Approximate values: calculated results with some random noise added.

Estimated binding energy (positive if they attract) (Fermi level at the host's own trapped hole's level) for a silicon–silicon defect pair (Si_Sc–Si_Sc) in bixbyite Sc₂O₃ (remark: the host may rearrange around Si_Sc–Si_Sc(+4)) (approximate HSE06): about 1.4 eV.
For a fluorine–indium defect pair (F_O–In_Hf) in monoclinic HfO₂ (remark: the host may rearrange around In_Hf(+1)), we find the approximate HSE06 binding energy (positive if they attract) (Fermi level at the host's own trapped hole's level) to be about 0.77 eV.
Within the approximate PBE0 approximation, the binding energy (positive if they attract) (Ca_Zr(-2) + H_i(-1) → Ca_Zr–H_i(-3)) for a calcium–hydrogen defect pair (Ca_Zr–Hᵢ) in monoclinic ZrO₂ takes the value -0.4 eV.
Approximate HSE06 predicts the binding energy (positive if they attract) (Fermi level at the conduction band's bottom) for an arsenic–tin defect pair (As_Si–Sn_Ge) in zinc-blende Si₀.₅Ge₀.₅ (alloy with ordered site occupancy) (remark: As_Si–Sn_Ge(+1) can rearrange into a lower defect; Sn_Ge(0) can rearrange into a lower defect) to be 0.32 eV.
Note that the approximate HSE06 binding energy (positive if they attract) (Fermi level at the valence band's top) for Y on Al's site next to Y on Al's site in alpha-Al2O3 (R-3c) is -0.22 eV.
Method: approximate HSE06; property: binding energy (positive if they attract) (Fermi level at mid-gap); structure: a lithium–tin defect pair (Li_Zn–Sn_Ga) in monoclinic InGaZnO₄ (P2/m, no. 10, alloy with ordered site occupancy); value: 0.52 eV.
